RhZn2Sn2 in P21/m / ML-r2SCAN / plasma energy ħω_p: 4.70 eV
KHf2Ge7Rh3 in Pm / ML-r²SCAN+rVV10 / predicted band gap: 0.00 eV
K2TiMo2WN8 in P21, neutral N vacancy, N-rich / ML-r2SCAN / formation enthalpy: 1.58 eV
Co2Ti3Si4 (102) surface in P21/c / ML-r2SCAN / E_vac − EF: 4.31 eV
YPO4 in P21 / ML-r2SCAN / bulk modulus B: 117 GPa
Sc2Hf2O7 in Imm2 / ML-r2SCAN / r2SCAN-BTE orientationally averaged lattice thermal conductivity at 300 K in the isotopically pure limit: 2.61 W/m·K
Mg2Ga4GeSiN8 in P1 / ML-G0W0 with spin-orbit coupling / predicted band gap: 4.35 eV
YAgPo2 in P3m1, neutral vacancy on the Ag sublattice, Ag-rich / ML-r²SCAN+rVV10 / formation enthalpy: -0.04 eV
Mg2In4Bi3 (001) surface in P-1 / an ML model of the study of adsorption in HSE06+D4 (starting from r²SCAN's structures) / adsorption energy ΔE_S calculated with HSE06+D4: -0.72 eV
amorphous SiO2/HfO2 interface modified by an oxide layer of 75 at.% Nb and 25 at.% Li on a cation basis / ML-r2SCAN (remark: a learned potential made the glass; this method failed a lab check; the HfO2 is largely crystalline) / threshold voltage shift: -0.434 V
NiSb3O6 in P42 / ML-r2SCAN / formation energy per atom: -1.34 eV/atom
RuC2 in Pmmn, neutral Ru vacancy, Ru-rich / ML-r2SCAN / formation enthalpy: 3.72 eV
Ca3P2 in I-43m / ML-r2SCAN / effective mass of a hole (m*h): 1.66 m0
Pd(111)/Li3PO4(010) interface / ML-r²SCAN+rVV10 with HSE06 band edges / ΦBn: 4.87 eV
Ca3Sc5 (0001) surface in P63/mmc / ML-r2SCAN / E_vac − EF: 2.99 eV
C3H12F3N in Pnma / ML-r²SCAN+rVV10 / rigidity modulus: 7.2 GPa